formula	symmetry	functional	predicted least direct gap with spin-orbit coupling [eV]
CsRbSn₂O₃	R3̄m	ML-r2SCAN+rVV10	1.14
LaSnNO6	P-31c	ML-r2SCAN	3.23
RbKBiNbO6	Pc	ML-r2SCAN	1.48
ordered Ca₁.₅Sr₀.₅Sn	Ibam	ML-r2SCAN	0.55
RbLi₆PaP₂O₁₂	P3̄m1	ML-HSE06	4.30
SnYCuTe₃	Cmcm	ML-HSE06	1.25
ordered FrGa₀.₅In₀.₅Se₂	C2	ML-r2SCAN+rVV10	2.44
KTlBiF₆	P2₁/c	ML-r2SCAN	2.27
Bi₄O₅At₂	P1	ML-HSE06	1.62
Cs6I5Br	C2/m	ML-HSE06	4.72
Ca₂BaWN₄	Pmn2₁	ML-r2SCAN	2.88
K₂ZnBiSb	Cmc2₁	ML-HSE06	0.51
Rb₃Na₃PbBr₈	Cmce	ML-HSE06	4.02
Cs₂MgPb₂I₆Br₆	C2/m	ML-HSE06	0.89
LiIrTl₂H₆	P3̄m1	ML-r2SCAN	2.41
Cs₂Zn₂Te₂S	C2/m	ML-HSE06	2.53
LiK₂MgCl₅	P1	ML-r2SCAN+rVV10	5.71
K₂SnS₂O₈	R3̄m	ML-r2SCAN	4.57
Li₂RaCeF₈	I4̄	ML-HSE06	4.40
Bi(TeO₃)F	C2/c	ML-r2SCAN+rVV10	3.37
C₁₃H₉ICl₂O₂	P1̄	ML-HSE06	3.77
Ca₄Hf₄O₁₁	Pm	ML-r2SCAN	1.05
Al₂Cd₂Fe₄PbI₈Br₁₆	C2/m	ML-HSE06	2.04
AgInSiS₄	I4̄	ML-r2SCAN+rVV10	2.51